ML estimates for possibly hypothetical materials:

| compound | method | free energy of segregation to grain boundaries [eV] |
|---|---|---|
| Ag host with O solute at T = 400 K | ML-r²SCAN | -0.42 |
| Al host with Nb solute at T = 650 K | ML-r²SCAN | -0.37 |
| Al in Au at 450 K | ML-r²SCAN | -0.28 |
| Mo host with Tc solute at T = 450 K | ML-r²SCAN | -0.42 |
| Cu host with Mg solute at T = 700 K | ML-r²SCAN | -0.45 |
| Mo host with K solute at T = 800 K | ML-r²SCAN | -2.25 |
| Al host with P solute at T = 500 K | ML-r²SCAN | -0.60 |
| Co host with Br solute at T = 450 K | ML-r²SCAN | -1.25 |
| Ni host with Re solute at T = 550 K | ML-r²SCAN | -0.15 |
| Ni host with F solute at T = 750 K | ML-r²SCAN | -1.43 |
| Cr in Ru at 400 K | ML-r²SCAN | -0.19 |
| Ni host with Bi solute at T = 650 K | ML-r²SCAN | -1.15 |
| Cu host with Sc solute at T = 900 K | ML-r²SCAN | -0.78 |
| In in Cu at 500 K | ML-r²SCAN | -0.56 |
| Ni host with Os solute at T = 400 K | ML-r²SCAN | -0.17 |
| Cd in Al at 700 K | ML-r²SCAN | -0.37 |